# Surrogate-model predictions for real and hypothetical materials

Os(0001) contact to single-layer InSe; ML-r2SCAN+rVV10; unrelaxed work of separation W_sep: 2.15 J/m²
V13Cu13As2P2 (001) surface (P4/mmm, No. 123); an ML model of the study of adsorption in HSE06 (starting from r2SCAN's structures); E_ads of NH3 (HSE06): -0.69 eV
glassy Mg–Si–O–N (28 at.% Mg, 15.7 at.% Si, 50.1 at.% O and 6.2 at.% N); ML-r²SCAN (remark: a learned potential made the glass); predicted Eg (with band tails): 3.40 eV
Si3N4 (R-3m), (01-15) surface; ML-r2SCAN+rVV10; E_surf: 2.51 J/m²
Li3In2Fe2O8 (P-1, No. 2); ML-r2SCAN+U; hole effective mass: 3.20 m0
tetragonal SnO(001) on cubic Si(100), lattice match 3; ML-r2SCAN+rVV10 with HSE06 band edges; VBM of the film relative to the substrate: 0.31 eV
interface of InP0.625As0.375 with In0.625Al0.25Ga0.125As0.8125P0.1875, strained to InP (001); ML-HSE06+SOC (remark: this method failed a lab check); VBM of the first layer relative to the second layer: -0.01 eV
V impurity in Ti at T = 650 K; ML-r²SCAN; free energy of solute segregation to grain boundaries: -0.24 eV